Estimated by a model fitted to DFT

[surrogate r²SCAN+rVV10] film of hexagonal La (0001) on Mn₅Ge₃ (10-10): work of separation = 2.51 J/m²
[surrogate r²SCAN+rVV10] film of V₂AlC (0001) on AlSb (111)A (remark: this method failed a lab check: work of separation): work of separation = 2.97 J/m²
[surrogate r²SCAN+rVV10] film of Pt (110) on Cu₃TaSe₄ (110) (remark: this method failed a lab check: work of separation): work of separation = 2.11 J/m²
[surrogate r²SCAN+rVV10] film of Rh (110) on SrTiO₃ (100) (remark: this method failed a lab check: work of separation): work of separation = 1.95 J/m²
[surrogate r²SCAN+rVV10] film of CuAl (10-1) on CrB (010): work of separation = 4.09 J/m²
[surrogate r²SCAN+rVV10] film of MnAs (10-11) on LaCu₂ (10-11): work of separation = 2.3 J/m²
[surrogate r²SCAN+rVV10] Pnma IrGe(001) on I-42m Cu2HgSiTe4(110) (remark: this method failed a lab check: work of separation): work of separation = 1.29 J/m²
[surrogate r²SCAN+rVV10] film of InGaO₃ (11-20) on KMnF₃ (100): work of separation = 1.45 J/m²
[surrogate r²SCAN+rVV10] film of Pt₂Si (101) on KI (110) (remark: this method failed a lab check: work of separation): work of separation = 0.63 J/m²
[surrogate r²SCAN+rVV10] Li(110) on KBr(001) (rock salt structure) (remark: this method failed a lab check: a work of adhesion's change between two substrates): work of separation = 0.27 J/m²
[surrogate r²SCAN+rVV10] film of Fe (111) on Rh (100): work of separation = 4.58 J/m²
[surrogate r²SCAN+rVV10] film of NbTe₄ (100) on CdBr₂ (0001) (remark: this method failed a lab check: work of separation): work of separation = 0.24 J/m²
[surrogate r²SCAN+rVV10] film of LiOH (001) on tetragonal ZrO₂ (100): work of separation = 0.89 J/m²
[surrogate r²SCAN+rVV10] film of LiTl (100) on CoAsS (010) (remark: this method failed a lab check: work of separation): work of separation = 1.43 J/m²
[surrogate r²SCAN+rVV10] film of FeNi₃ (100) on LiPb (10-11): work of separation = 2.62 J/m²
[surrogate r²SCAN+rVV10] Fd-3m ZnGa2O4(110) on Pnma LaScO3(001): work of separation = 2.66 J/m²